{"compound": "VPd9In2", "space_group": "P-6", "method": "ML-r2SCAN", "formation energy from the elements [eV/atom]": -0.4}
{"compound": "Rb3N2F9", "space_group": "P321", "system": "(10-10) surface, from the bulk band edges", "method": "ML-r2SCAN", "VBM depth below vacuum [eV]": 6.7}
{"compound": "Al9Si5", "space_group": "P63/m", "method": "ML-r2SCAN", "remark": "without LO-TO splitting", "highest phonon wavenumber at q = 0 (without LO–TO splitting) [cm-1]": 403}
{"compound": "GaN(0001) contacted by Hf", "method": "ML-r2SCAN", "specific interfacial energy [J/m2]": -3.6}
{"compound": "VGe2", "space_group": "P-1", "system": "(001) surface", "method": "ML-RPBE", "adsorption energy of atomic carbon at the GGA-RPBE level [eV]": 2.5}
{"compound": "TiCoPdSn", "space_group": "I-4m2", "method": "ML-r2SCAN", "bare plasma frequency ωpl [eV]": 2.0}
{"compound": "crystalline Ca3Nb on amorphous Al2O3 with 7 O/nm² between them", "method": "ML-r2SCAN", "remark": "a learned potential made the glass", "work of separation with slabs frozen at the interface geometry [J/m2]": 2.4}
{"compound": "GeSi7", "space_group": "P-43m", "system": "interstitial H", "method": "an ML model of the study of a defect (r2SCAN, against HSE06's band edges)", "remark": "further charges may be stable", "E_f(defect) at EF = (EV + EC)/2 for the most favorable chemical potentials [eV]": 2.1}
{"compound": "a-W71Te29", "method": "ML-r2SCAN", "remark": "a learned potential made the glass", "ΔE_form [eV/atom]": 0.4}
{"compound": "amorphous Si63Zr20Al17 oxide", "method": "ML-r2SCAN with HSE06's shift", "remark": "a learned potential made the glass; this method failed a lab check", "estimated optical band gap (Tauc) [eV]": 5.8}
{"compound": "largely disordered LaMg on top of amorphous HfO2", "method": "ML-r2SCAN", "remark": "a learned potential made the glass; this method failed a lab check", "effective gate work function φm,eff [eV]": 3.3}
{"compound": "Ni50Al38Ca12 metallic glass", "method": "ML-r2SCAN", "remark": "a learned potential made the glass", "density ρ [g cm⁻³]": 5.0}